Neural-network predictions for materials that may not exist (not simulated directly).

According to ML-HSE06+SOC, In0.5625Ga0.4375As0.5P0.5/GaAs0.5625P0.4375 on GaP(001) (remark: this method failed a lab check) has a CBO (GaAs₀.₅₆₂₅P₀.₄₃₇₅ relative to In₀.₅₆₂₅Ga₀.₄₃₇₅As₀.₅P₀.₅) of 0.40 eV.
According to ML-HSE06+SOC, Mg₀.₃₁₂₅Cd₀.₁₂₅Zn₀.₅₆₂₅O/InₓAl₁₋ₓN (x = 0.25) on a (0001) AlN substrate (remark: this method failed a lab check) has a CBO (In₀.₂₅Al₀.₇₅N relative to Mg₀.₃₁₂₅Cd₀.₁₂₅Zn₀.₅₆₂₅O) of 0.32 eV.
According to ML-HSE06+SOC, In₀.₀₆₂₅Ga₀.₉₃₇₅As₀.₈₁₂₅P₀.₁₈₇₅/In₀.₃₁₂₅Al₀.₆₈₇₅As₀.₆₂₅Sb₀.₃₇₅ on a (001) GaAs substrate (remark: this method failed a lab check) has a CBO (In₀.₃₁₂₅Al₀.₆₈₇₅As₀.₆₂₅Sb₀.₃₇₅ relative to In₀.₀₆₂₅Ga₀.₉₃₇₅As₀.₈₁₂₅P₀.₁₈₇₅) of 0.11 eV.
According to ML-HSE06+SOC, In₀.₃₇₅Al₀.₆₂₅As₀.₄₃₇₅Sb₀.₅₆₂₅/In₀.₂₅Al₀.₇₅As₀.₆₂₅Sb₀.₃₇₅ on a (001) GaSb substrate (remark: this method failed a lab check) has a CBO (In₀.₂₅Al₀.₇₅As₀.₆₂₅Sb₀.₃₇₅ relative to In₀.₃₇₅Al₀.₆₂₅As₀.₄₃₇₅Sb₀.₅₆₂₅) of 0.00 eV.
According to ML-HSE06+SOC, ZnTe/AlAs₁₋ₓSbₓ (x = 0.5) on a (110) GaAs substrate (remark: this method failed a lab check) has a CBO (AlAs₀.₅Sb₀.₅ relative to ZnTe) of -0.43 eV.
At the ML-HSE06+SOC level, Si0.1875Ge0.8125/Si0.9375Ge0.0625 on Si(001) (remark: this method failed a lab check) shows a CBO (Si₀.₉₃₇₅Ge₀.₀₆₂₅ relative to Si₀.₁₈₇₅Ge₀.₈₁₂₅) of -0.28 eV.
At the ML-HSE06+SOC level, InₓGa₁₋ₓAs (x = 0.125)/GaAs₁₋ₓSbₓ (x = 0.5) on a (001) GaAs substrate (remark: this method failed a lab check) shows a CBO (GaAs₀.₅Sb₀.₅ relative to In₀.₁₂₅Ga₀.₈₇₅As) of 0.34 eV.
At the ML-HSE06+SOC level, InₓAl₁₋ₓAs (x = 0.4375)/AlₓGa₁₋ₓAs (x = 0.1875) on a (001) GaAs substrate (remark: this method failed a lab check) shows a CBO (Al₀.₁₈₇₅Ga₀.₈₁₂₅As relative to In₀.₄₃₇₅Al₀.₅₆₂₅As) of -0.06 eV.